Estimates for ideal, clean interfaces

Calculations on TaSb2(001) (C2/m) deposited on NaCl(100) (Fm-3m) with ML-r2SCAN+rVV10 (remark: this method failed a lab check: work of separation) yield an ideal work of separation of 0.24 J/m2. With ML-r2SCAN+rVV10, we obtain for NbGa3(001) (I4/mmm) deposited on ThOS(001) (P4/nmm) (remark: this method failed a lab check: work of separation) an ideal work of separation of 1.59 J/m2. Calculations on P4/mmm CuAu(001) on I4/mmm WSi2(101) with ML-r2SCAN+rVV10 yield an ideal work of separation of 3.54 J/m2. With ML-r2SCAN+rVV10, we obtain for BaSnO3(100) (Pm-3m) deposited on ZnGa2Te4(100) (I-4) an ideal work of separation of 0.41 J/m2. With ML-r2SCAN+rVV10, we obtain for Zr2Si(001) (I4/mcm) deposited on TmN(100) (Fm-3m) (remark: this method failed a lab check: work of separation) an ideal work of separation of 2.99 J/m2. With ML-r2SCAN+rVV10, we obtain for PbZrO3(011) (Pbam) deposited on CaH2(001) (Pnma) an ideal work of separation of 1.42 J/m2. Calculations on HfSi(110) (Pnma) deposited on K3AuO(100) (Pm-3m) with ML-r2SCAN+rVV10 (remark: this method failed a lab check: work of separation) yield an ideal work of separation of 0.82 J/m2. Calculations on RuAl(110) (Pm-3m) deposited on ZnSe(110) (F-43m) with ML-r2SCAN+rVV10 (remark: this method failed a lab check: work of separation) yield an ideal work of separation of 1.53 J/m2. Calculations on Pm-3m HfRu(110) on Fm-3m Ir(110) with ML-r2SCAN+rVV10 yield an ideal work of separation of 5.68 J/m2. With ML-r2SCAN+rVV10, we obtain for SrTl(110) (Pm-3m) deposited on NaLuS2(10-14) (R-3m) (remark: this method failed a lab check: work of separation) an ideal work of separation of 0.73 J/m2. With ML-r2SCAN+rVV10, we obtain for WN(10-10) (P-6m2) deposited on Bi2In4S9(100) (P21/m) (remark: this method failed a lab check: work of separation) an ideal work of separation of 0.38 J/m2. With ML-r2SCAN+rVV10, we obtain for Cmcm NiB(110) on R-3c IrF3(0001) (remark: this method failed a lab check: work of separation) an ideal work of separation of 3.01 J/m2. With ML-r2SCAN+rVV10, we obtain for P42/mnm CrO2(100) on Fm-3m YSe(100) an ideal work of separation of 2.77 J/m2. With ML-r2SCAN+rVV10, we obtain for HfTe5(010) (Cmcm) deposited on NbAu2(11-20) (P6/mmm) an ideal work of separation of 1.1 J/m2. With ML-r2SCAN+rVV10, we obtain for Cmcm Pd3Te2(021) on R-3m Bi(01-12) an ideal work of separation of 1.29 J/m2. With ML-r2SCAN+rVV10, we obtain for P63mc MoN(11-20) on Pna21 CdP2(100) (remark: this method failed a lab check: work of separation) an ideal work of separation of 2.08 J/m2. With ML-r2SCAN+rVV10, we obtain for P63/mmc NiSb(0001) on Fm-3m HfB12(111) an ideal work of separation of 3.92 J/m2. With ML-r2SCAN+rVV10, we obtain for Mo(100) (Im-3m) deposited on TiSb2(101) (I4/mcm) an ideal work of separation of 3.48 J/m2. Calculations on DyH2(111) (Fm-3m) deposited on IrO2(110) (P42/mnm) with ML-r2SCAN+rVV10 yield an ideal work of separation of 4.11 J/m2. Calculations on Im-3m W(110) on P63/mmc PtSb(10-11) with ML-r2SCAN+rVV10 yield an ideal work of separation of 3.41 J/m2. With ML-r2SCAN+rVV10, we obtain for C2/c SrSiO3(10-1) on P-3m1 SnS2(0001) an ideal work of separation of 0.23 J/m2. With ML-r2SCAN+rVV10, we obtain for Fm-3m Cu(100) on Pna21 ZnSiN2(100) (remark: this method failed a lab check: work of separation) an ideal work of separation of 2.12 J/m2. With ML-r2SCAN+rVV10, we obtain for SrPd5(10-10) (P6/mmm) deposited on AgScO2(0001) (R-3m) (remark: this method failed a lab check: work of separation) an ideal work of separation of 2.24 J/m2. Calculations on Cmcm InPO4(011) on Cmc21 Bi2SiO5(100) with ML-r2SCAN+rVV10 yield an ideal work of separation of 1.37 J/m2. Calculations on Te(10-10) (P3121) deposited on Cu2CdSiTe4(103) (I-42m) with ML-r2SCAN+rVV10 yield an ideal work of separation of 0.33 J/m2. Calculations on Ag(100) (Fm-3m) deposited on Mo2B(211) (I4/mcm) with ML-r2SCAN+rVV10 yield an ideal work of separation of 2.57 J/m2. Calculations on Mo2C(010) (Pbcn) deposited on CaGe2O5(010) (P-1) with ML-r2SCAN+rVV10 (remark: this method failed a lab check: work of separation) yield an ideal work of separation of 1.49 J/m2. With ML-r2SCAN+rVV10, we obtain for YCuS2(001) (Pnma) deposited on Cs2TeBr6(111) (Fm-3m) an ideal work of separation of 0.33 J/m2. Calculations on I-4 Ni3P(110) on R-3m KHoS2(10-14) with ML-r2SCAN+rVV10 (remark: this method failed a lab check: work of separation) yield an ideal work of separation of 1.08 J/m2. Calculations on PrMg(110) (Pm-3m) deposited on SiC(110) (F-43m) with ML-r2SCAN+rVV10 (remark: this method failed a lab check: work of separation) yield an ideal work of separation of 3.1 J/m2. With ML-r2SCAN+rVV10, we obtain for Ta2Ni(110) (I4/mcm) deposited on InP(100) (F-43m) (remark: this method failed a lab check: work of separation) an ideal work of separation of 3.77 J/m2. With ML-r2SCAN+rVV10, we obtain for Nb3Se4(10-10) (P63/m) deposited on InSe(0001) (R3m) (remark: this method failed a lab check: work of separation) an ideal work of separation of 0.62 J/m2.